compound; symmetry; functional; electron effective mass [m_0]
HgIn2Se3Br2; I41; ML-r²SCAN+rVV10; 0.248
Cs3TlBi2S6; P3m1; ML-r²SCAN+rVV10; 0.41
LiCuGaF6; P42nm; ML-r2SCAN; 20.4
NaInGe2O6; P-42m; ML-r2SCAN; 0.35
Cd2Ge2As3P; C2; ML-r2SCAN; 0.054
YTeO4F; C2/m; ML-r2SCAN; 0.81
C9H17NO6; P21; ML-r2SCAN; 8.9
P20H28Cl6O6S2; P-1; ML-r²SCAN+rVV10; 4.2
KTl3AgPbBrF8; P2; ML-r2SCAN; 0.94
CsK2CaCl5; Immm; ML-r²SCAN+rVV10; 0.52
Na4EuSn2Te6; C2; ML-r²SCAN+rVV10; 0.53
YCrTiO5; Pbam; ML-r²SCAN+U; 2.64